Machine-learning estimates, not calculations

| crystal | functional | remark | work of separation [J/m²] |
|---|---|---|---|
| I-42m Zr3GeO8(001) with a Pm-3m LuMg(100) overlayer | surrogate r2SCAN+rVV10 | this method failed a lab check: work of separation | 4.22 |
| Sb(0001) deposited on Ti-terminated aluminium diboride-type TiB2(0001) | surrogate r2SCAN+rVV10 | this method has passed no lab check, and failed one on pairs that react | 2.48 |
| I4/mmm In(101) on Fm-3m CrN(100) | surrogate r2SCAN+rVV10 | this method failed a lab check: work of separation | 0.82 |
| Pm-3m SrHg(111) with a P-3m1 TiSe2(0001) overlayer | surrogate r2SCAN+rVV10 | - | 1.38 |
| P63/mmc Zr2InN(0001) on Pmn21 TaIrTe4(001) | surrogate r2SCAN+rVV10 | - | 1.63 |
| Pm-3n Cr3Si(100) on F-43m DyNiSb(100) | surrogate r2SCAN+rVV10 | this method failed a lab check: work of separation | 3.29 |
| F-43m HfPdSn(100) with an I4/mmm SnF4(001) overlayer | surrogate r2SCAN+rVV10 | - | 1.96 |
| Pbcn AlTaO4(010) on F-43m SiC(110) | surrogate r2SCAN+rVV10 | - | 1.79 |
| R-3m Sb(0001) on Pm-3m LuMg(110) | surrogate r2SCAN+rVV10 | - | 1.35 |
| Fm-3m Ir(110) on Fd-3m LaPt2(110) | surrogate r2SCAN+rVV10 | - | 4.73 |
| I-42m Cu2WS4(001) with a Fm-3m Rh(100) overlayer | surrogate r2SCAN+rVV10 | this method failed a lab check: work of separation | 2.19 |
| Sc(0001) deposited on orthorhombic perovskite-type LaGaO3(100) | surrogate r2SCAN+rVV10 | this method failed a lab check: a work of adhesion's change between two substrates | 3.55 |
| Im-3m W(110) with a P6/mmm ThIr5(0001) overlayer | surrogate r2SCAN+rVV10 | - | 6.38 |
| Pnma CaTiO3(001) with an Ibam V6Si5(110) overlayer | surrogate r2SCAN+rVV10 | this method failed a lab check: work of separation | 1.53 |
| R-3m PdCoO2(01-12) with a Fm-3m CoSi2(111) overlayer | surrogate r2SCAN+rVV10 | - | 2.37 |
| Fm-3m Ca(100) on I-42d AgAlTe2(103) | surrogate r2SCAN+rVV10 | this method failed a lab check: work of separation | 1.73 |
| P4/nmm CuMnAs(100) with a Pm-3n Nb3Ge(111) overlayer | surrogate r2SCAN+rVV10 | - | 3.16 |
| W(110) deposited on ruthenium diboride-type RuB2(210) | surrogate r2SCAN+rVV10 | this method has passed no lab check, and failed one on pairs that react | 4.79 |
| I4/mmm Rb2HgO2(001) with a Pnma SrNbO3(101) overlayer | surrogate r2SCAN+rVV10 | this method failed a lab check: work of separation | 3.17 |
| R-3c RhF3(01-12) with a C2/m MgV2O6(001) overlayer | surrogate r2SCAN+rVV10 | - | 1.54 |
| Ti(0001) deposited on ζ-Fe2N-type W2C(101) | surrogate r2SCAN+rVV10 | this method has passed no lab check, and failed one on pairs that react | 5.39 |
| Pm-3m Ni3Si(110) with a Pnma TiSi(001) overlayer | surrogate r2SCAN+rVV10 | - | 4.01 |
| I41/amd YPO4(110) with a P63/mmc K3As(0001) overlayer | surrogate r2SCAN+rVV10 | - | 0.67 |
| I4/mmm CaO2(001) with a Pnma Ca2Si(100) overlayer | surrogate r2SCAN+rVV10 | - | 2.78 |